Ni6Ga5Zn6Mn6Ho3 in P2/m was studied in ML-r²SCAN, where its bare plasma frequency ω_pl equals 2.4 eV.
Within ML-r²SCAN, gallium orthovanadate in I41/amd is found to have an effective mass of holes of 2.6 m₀.
Within ML-r²SCAN, LaNi8Al4 intermetallic in I4/mmm is found to have a formation enthalpy of -0.4 eV atom⁻¹.
francium thallium scandium bromide (Fr2TlScBr6) in Fm-3m was studied in ML-r²SCAN+rVV10, where its formation enthalpy equals -1.8 eV atom⁻¹.
Within ML-r²SCAN, Ti3Al3C5 in P63/mmc is found to have a B_0 of 215 GPa.
Within ML-r²SCAN+rVV10, a (201)-oriented surface of Ir2Ca2Ge2B in C2/m is found to have a surface energy σ of 1.4 J/m².
1L-BiOI supported on Os(10-10) was studied in ML-r²SCAN+rVV10, where its unrelaxed work of separation W_sep equals 0.8 J/m².
ReTl5HfK5F18 in Pmc21 was studied in ML-r²SCAN, where its electronic part of the relative permittivity (ε_el) equals 2.6.